- SiO2/HfO2 (amorphous, oxide dipole layer with Te/Ti = 75/25): ML-r²SCAN (remark: a learned potential made the glass; this method failed a lab check; the HfO2 is largely crystalline) threshold shift -0.784 V
- Pnma SrRuO3(100) on F-43m InAs(110), fit 2: ML-r2SCAN+rVV10 with HSE06 band edges (remark: this method failed a lab check) electron barrier -0.16 eV
- OsB2/InGaAs2(110): ML-r²SCAN interface energy 1.55 J/m²
- Sc2MoSb in Fm-3m: ML-r²SCAN formation energy -0.39 eV/atom
- Fm-3m Ba2MgWO6(100) on P4/nmm PrSF(001): ML-r2SCAN+rVV10 with HSE06 band edges (remark: 4f levels left out) valence offset (film less substrate) -0.51 eV
- ZrSiS contact to 1L-MoSe2: ML-r2SCAN+rVV10 unrelaxed work of separation 0.30 J/m²
- monoclinic IrSi (iridium silicide) in #14, (10-2) surface plane: ML-r²SCAN surface energy 1.85 J/m2
- monoclinic Cs2ClF7 in #15: ML-r²SCAN estimated band gap 3.04 eV
- Ba5Co5O13Cl in C2/m: ML-r2SCAN+U mean electron effective mass 11.2 m_e
- In0.3125Al0.6875As0.0625P0.9375/In0.625Al0.3125Ga0.0625As0.1875P0.8125 on GaAs(001): ML-HSE06 + spin-orbit coupling (remark: this method failed a lab check) hole barrier from the first layer into the second -0.31 eV
- trigonal Ca2ReIrO6 (calcium rhenium iridium oxide) in #156: ML-r²SCAN formation energy -2.10 eV/atom
- AgInSeS in Cc, N on Se's site, in the growth that favours it most: ML-r2SCAN+rVV10 with HSE06 band edges (remark: further charges may be stable) formation energy with Fermi level in mid gap 3.59 eV